None of the values below was calculated or measured; each is a machine-learned estimate of what the named method would yield. Some random noise has been added.

ML-HSE06 pairing energy (isolated neutral defects minus neutral pair, positive if bound) for the 1NN complex of substitutional Au on the Sc site with substitutional Cl on the O site in Sc2O3: 4.54 eV.
When the nearest-neighbour configuration of a single Ti atom replacing Ca and an extra S atom between lattice sites in fluorite CaF2 is treated with ML-HSE06, the defect binding energy (pair and separate parts all uncharged, positive means bound) is 6.72 eV.
With ML-HSE06, the pair binding energy for the first-neighbour pair formed by a single Ni atom replacing Hf and a single S interstitial in HfO2 (Pca21) (remark: all defects neutral) is 3.7 eV.
According to ML-HSE06, the neutral binding energy (referenced to the two isolated neutral defects, positive if pairing is favoured) for the 1NN complex of Br substituting for N with one O atom in place of a host N atom in bulk hexagonal BN equals 2.43 eV.
